ML-r²SCAN predicts that melt-quenched amorphous La₄₅Ge₁₃Te₃₀Se₁₂ (remark: a learned potential made the glass) has a static relative permittivity of 24.
ML-r²SCAN gives HgFe(SORu)₄ (I-4) a modulus of rigidity of 33 GPa.
ML-r²SCAN+rVV10 gives the LiTaO₃ (11−20) (lithium niobate type)–NiAl (110) interface (remark: this method failed a lab check) a separation work of 1.3 J/m².
ML-r²SCAN predicts that TaV3Co12Ge24 (P-42m) has an E_f of -0.1 eV atom⁻¹.
ML-HSE06 + SOC gives Al0.375Ga0.625As0.875P0.125/AlAs0.125Sb0.875 on GaAs(001) (remark: this method failed a lab check) a valence band offset ΔEv (positive if lower in AlAs₀.₁₂₅Sb₀.₈₇₅) of -0.9 eV.
ML-r²SCANh predicts that Ca₂ZnPN (P2₁/m) has a static relative permittivity of 17.
ML-r²SCAN predicts that SrHf₂N₃ (10-10) (P-3m1) has a work function of 2.7 eV.
ML-r²SCAN gives Si2Ge3B5Sb2As3C5 (Amm2) (temperature: 300) an isotropic average of the lattice thermal conductivity tensor at 300 K without isotopic disorder (phonon Boltzmann equation, r2SCAN meta-GGA) of 97 W/m-K.
ML-HSE gives K₄BeAs₂ (0001) (R-3m) (from the bulk band edges) an ionization potential (IP) of 2.7 eV.
ML-r²SCAN gives a-Ni₅₈Sr₃₆B₆ (remark: a learned potential made the glass; the modulus is about 15% above a fully relaxed glass's) a Young's modulus E of 37 GPa.
ML-r²SCAN predicts that a-Y₈₇Co₇B₆ (remark: a learned potential made the glass) has a density of 4.6 g/cm3.
ML-r²SCAN predicts that Sr₃N₂H₄ (P2₁/m) has an E_f of -0.7 eV atom⁻¹.
ML-r²SCAN+rVV10 predicts that Bi and Ca on each other's sites in Ca₅Bi₃ (P6₃/mcm) (charge: 0) has an E_f (close antisite pair) of 4.9 eV.
ML-r²SCAN+rVV10 gives melt-quenched amorphous 74PbO·26ZrO₂ (remark: a learned potential made the glass) a density of 7.4 g/cm3.
ML-r²SCAN+rVV10 gives the GeO₂ (100) (rutile structure)–Cd (0001) interface (remark: this method failed a lab check) a separation work of 0.5 J/m².
ML-r²SCAN predicts that a dilute W solute in elemental silicon (I4₁/amd) has an E_sol relative to the pure solute element of 1.6 eV.
ML-HSE06 + SOC gives In0.75Ga0.25As0.0625P0.9375/MgSe0.25Te0.75 on Al0.125Ga0.875Sb(110) (remark: this method failed a lab check) a valence band offset ΔEv (positive if lower in MgSe₀.₂₅Te₀.₇₅) of 0.6 eV.
ML-r²SCAN predicts that Sc₃VAs₂HO₁₁ (100) (P-1) has an ionization potential (IP) of 4.3 eV.
ML-r²SCAN gives Ni₃Ge/O-terminated diamond (001) an interface energy per unit area of -0.8 J/m².
ML-r²SCAN predicts that melt-quenched amorphous Si₄₅As₅₅ (remark: a learned potential made the glass) has a static relative permittivity of 13.
ML-r²SCAN predicts that dinickel germanide (P-3m1) has an E_f of -0.2 eV atom⁻¹.
ML-HSE06 on a learned potential's paths predicts that O diffusion via vacancies in Mg₆NiMnO₈ (P4/mmm) (ion charge: -2, path: the easiest) has a migration barrier of 2.2 eV.
ML-HSE06 on a learned potential's paths gives Sr diffusion via vacancies in Ba₂SrWN₄ (Fddd) (ion charge: 2, path: the easiest) a migration barrier of 2.2 eV.
ML-r²SCAN predicts that melt-quenched amorphous Ge₇Te₃Se₉₀ (remark: a learned potential made the glass) has a static relative permittivity of 9.